Estimates, from a fitted model

compound | ML-estimated band gap [eV]
Ni$_{0.07}$OPb$_{0.93}$ 2.1
K2Zn3(GeS4)2 3.2
CdHf$_{2}$Li$_{2}$S$_{6}$ 2.3
LiYbS$_{2}$ (lithium ytterbium sulfide) 2.7
Ba$_{0.75}$TiSn$_{0.25}$S$_{3}$ 0.9
HgBa$_{4}$K$_{2}$S$_{6}$ 2.8
Nd$_{3}$TeCl$_{3}$O$_{6}$ 3.6
C0.95N0.05 1.8
SnSe0.536S0.134O0.3Br0.03 1.1
olivine-type Mg$_{2}$GeS$_{4}$ 3.2
PbS$_{0.95}$Se$_{0.05}$ 0.45
GaO 3.4
Ag$_{2}$Eu$_{3}$Si$_{2}$S$_{8}$ 2.3
Al$_{0.79}$B$_{0.21}$N 5.9
KCuS6 1.9
Tl$_{6}$SeI$_{3.68}$Br$_{0.32}$ 1.9